To the reader: each result here is what a machine-learned model estimates the named functional would give, not a calculation or measurement. Some random noise has been added.

The ML-r2SCAN+rVV10 separation energy per unit area (after relaxation, impurity kept on the side that minimizes the energy) for Pb(111) on AlPO4(10-12) (berlinite structure) with B impurities at 8.1e14 cm⁻² where the two meet (remark: this method failed a lab check: a work of adhesion's change between two substrates) is 0.2 J/m2.
The ML-r2SCAN+rVV10 relaxed interfacial work of separation for NiAl(110) on WSi2(001) (molybdenum disilicide structure) with N impurities at 6.1e14 cm⁻² between them (remark: this method has passed no lab check, and failed one on pairs that react) is about 3.1 J/m2.
With the ML-r2SCAN functional, the work of separation for the Mo(110)/Mo2N(001) (anti-anatase structure) interface with 1.8 atoms/nm² of Ti (remark: not checked against measurements) works out to about 3.58 J/m².
ML-r2SCAN | an interface holding C at 7.5 atoms per nm² between Bi(0001) and ZrO2(001) (baddeleyite structure) (remark: not checked against measurements) | interfacial work of separation (both surfaces relaxed, impurity retained by the one that binds it more strongly) | about 0.1 J/m²
Turning to Co(0001)/Li3PO4(110) (lithiophosphate structure) with a sheet density of 2.6e14 B atoms per cm² between film and substrate (remark: this method failed a lab check: a work of adhesion's change between two substrates), the ML-r2SCAN+rVV10 work of separation (relaxed separated slabs minus the joined interface, per unit area, with the impurity on its preferred side) amounts to 1.1 J/m².
When Ru(0001) on rhombohedral perovskite-type LaAlO3(10-14) with F impurities at 9.1e14 cm⁻² between them (remark: this method failed a lab check: a work of adhesion's change between two substrates) is treated with ML-r2SCAN+rVV10, the relaxed work of separation is about 2.12 J/m2.
Next is a layer of Ag(111) on a substrate of TeO2(101) (paratellurite structure) with S at 5.8 atoms per nm² sandwiched between them (remark: not checked against measurements), where ML-r2SCAN puts the work of separation (relaxed, with the impurity staying on whichever surface gives the lower energy) at about 0.14 J/m².
For Al3Sc(111) on AlF3(01-12) (rhombohedral trifluoride structure) with 7.6 atoms of P per square nanometre where the two meet (remark: this method failed a lab check: a work of adhesion's change between two substrates), the ML-r2SCAN+rVV10 work of separation (relaxed, with the impurity staying on whichever surface gives the lower energy) is 0.49 J/m2.
Using ML-r2SCAN, we find that the interfacial work of separation (both surfaces relaxed, impurity retained by the one that binds it more strongly) for a layer of Cu(001) on a substrate of RuO2(100) (rutile structure) with S at 12.0 atoms per nm² sandwiched between them (remark: not checked against measurements) is 0.6 J/m².
Method: ML-r2SCAN; property: relaxed work of adhesion; structure: the Pb(111)/HfGeO4(112) (scheelite structure) stack with an amount of N equivalent to 3/4 ML between the layers (remark: not checked against measurements); value: 0.3 J/m².
In the case of wurtzite-type BeO(11-20) coated with Ta(110), with H at a coverage of 0.44 ML at the boundary (remark: not checked against measurements), the work of separation (relaxed separated slabs minus the joined interface, per unit area, with the impurity on its preferred side) from ML-r2SCAN is 0.56 J/m².
What does ML-r2SCAN+rVV10 give for the relaxed work of separation (impurity left on the energetically preferred surface) of the In(101)/B-ended Mo2B(001) (CuAl2 structure) stack with P at a coverage of 1.30 ML between the layers (remark: this method has passed no lab check, and failed one on pairs that react)? 0.8 J/m2.
The table lists the ML-r2SCAN+rVV10 film-substrate work of separation (including relaxation, with the impurity remaining on the surface where it is more stable) for Cu(111) bonded to N-ended tungsten carbide-type TaN(0001) with H impurities at 7.7e14 cm⁻² in between (remark: this method has passed no lab check, and failed one on pairs that react) as about 0.7 J/m2.
The predicted relaxed separation work (lower of the values for leaving the impurity on the film or on the substrate) for a layer of W(110) on a substrate of B-ended CuAl2-type Mo2B(001) with an amount of C equivalent to 1/3 ML sandwiched between them (remark: this method has passed no lab check, and failed one on pairs that react), using ML-r2SCAN+rVV10, is 4.8 J/m2.
For the Pd(111)/Mo2C(111) (ζ-Fe2N structure) interface with 6.1 C atoms per square nanometre (remark: this method has passed no lab check, and failed one on pairs that react), the relaxed work of separation (cost per unit area of detaching the film, with the impurity on the more favourable face) at the ML-r2SCAN+rVV10 level of theory is about 3.02 J/m².
Evaluating the impurity-modified work of separation for the TiN(001)/CoSi(001) (FeSi structure) junction incorporating 3.9e14 B atoms per square centimetre (remark: not checked against measurements) with ML-r2SCAN gives 1.46 J/m2.
The interfacial work of separation (both surfaces relaxed, impurity retained by the one that binds it more strongly) for Ta(110) bonded to SrF2(111) (fluorite structure) with a sheet density of 1.0e15 Cr atoms per cm² in between (remark: this method failed a lab check: a work of adhesion's change between two substrates), according to ML-r2SCAN+rVV10, is about 1.03 J/m2.
